Predictions of a model fitted to DFT (not simulated directly):

formula & method & remark & ε(0) \\
\hline
glassy HfO2-In2O3 (molar ratio 81.7:18.3) & ML-r2SCAN meta-GGA & a learned potential made the glass & 18 \\
glassy Si57In26As17 & ML-r2SCAN meta-GGA & a learned potential made the glass & 18 \\
glassy SnO2-ZnO-In2O3-Al2O3 (molar ratio 42.4:40:14.7:2.9) & ML-r2SCAN meta-GGA & a learned potential made the glass & 15 \\
amorphous Si63Y32Ge5 oxynitride with 58% N & ML-r2SCAN meta-GGA & a learned potential made the glass & 12 \\
glassy S49Te30Sb21 & ML-r2SCAN meta-GGA & a learned potential made the glass & 25 \\
glassy Ta0.86Ti0.14O0.26N1.45 & ML-r2SCAN meta-GGA & a learned potential made the glass & 27 \\
amorphous Al72Bi17Hf11 oxide & ML-r2SCAN meta-GGA & a learned potential made the glass & 13 \\
glassy PbO-Bi2O3-SiO2 (molar ratio 86.2:6.4:7.4) & ML-r2SCAN meta-GGA & a learned potential made the glass & 19 \\
amorphous Nb57W33La10 oxide & ML-r2SCAN meta-GGA & a learned potential made the glass & 16 \\
glassy La2O3-HfO2-SiO2 (molar ratio 52.7:39.7:7.6) & ML-r2SCAN meta-GGA & a learned potential made the glass & 23 \\
glassy Si0.49Zr0.29La0.22O0.48N0.94 & ML-r2SCAN meta-GGA & a learned potential made the glass & 19 \\
glassy Te62Ge22Se10Sb6 & ML-r2SCAN meta-GGA & a learned potential made the glass & 27 \\
glassy Sc2O3-Y2O3-Ta2O5 (molar ratio 45:44:11) & ML-r2SCAN meta-GGA & a learned potential made the glass & 20 \\
amorphous Fe47Al27Sr26 oxide & ML-r2SCAN meta-GGA & a learned potential made the glass & 11 \\
amorphous Zn56B19Ba17Si8 oxide & ML-r2SCAN meta-GGA & a learned potential made the glass & 11 \\
glassy Ta2O5-SiO2 (molar ratio 41.8:58.2) & ML-r2SCAN meta-GGA & a learned potential made the glass & 10 \\
glassy Y2O3-SrO (molar ratio 52.7:47.3) & ML-r2SCAN meta-GGA & a learned potential made the glass & 16 \\
glassy Hf0.67Ta0.33O0.87N0.87 & ML-r2SCAN meta-GGA & a learned potential made the glass & 26 \\
glassy B0.45N0.4H0.15 (mass density 2.293 g cm⁻³) & ML-r2SCAN meta-GGA & a learned potential made the glass & 6.7 \\
glassy Al2O3-La2O3-HfO2 (molar ratio 34.9:23.8:41.3) & ML-r2SCAN meta-GGA & a learned potential made the glass & 16 \\
glassy SiO2-TeO2-TiO2-Ga2O3 (molar ratio 58.3:28.1:9.4:4.2) & ML-r2SCAN meta-GGA & a learned potential made the glass & 8 \\
amorphous In34Ga32Zn18Hf16 oxide & ML-r2SCAN meta-GGA & a learned potential made the glass & 15 \\
glassy Se64Sb21Nb15 & ML-r2SCAN meta-GGA & a learned potential made the glass & 23 \\
amorphous Ni36Si21B24Ta19 at 3.048 g/cm³ & ML-r2SCAN meta-GGA & a learned potential made the glass & 17 \\
glassy Si67H22O11 (mass density 2.153 g cm⁻³) & ML-r2SCAN meta-GGA & a learned potential made the glass & 12 \\
amorphous Si78Ca19Y3 oxynitride with 51% N & ML-r2SCAN meta-GGA & a learned potential made the glass & 9 \\
glassy B2O3-HfO2-P2O5 (molar ratio 27.4:51.9:20.7) & ML-r2SCAN meta-GGA & a learned potential made the glass & 7.3 \\
glassy TiO2-Bi2O3-GeO2-Al2O3 (molar ratio 50.9:14.3:24.8:9.9) & ML-r2SCAN meta-GGA & a learned potential made the glass & 19 \\
a-Al40In60 & ML-r2SCAN meta-GGA & a learned potential made the glass & 19 \\
glassy SiO2-Al2O3-CaO (molar ratio 65:27.4:7.6) & ML-r2SCAN meta-GGA & a learned potential made the glass & 5.8 \\
amorphous Fe41S33B26 oxide & ML-r2SCAN meta-GGA & a learned potential made the glass & 7.4 \\
glassy Al2O3-ZrO2-TiO2 (molar ratio 63.9:29.5:6.6) & ML-r2SCAN meta-GGA & a learned potential made the glass & 12 \\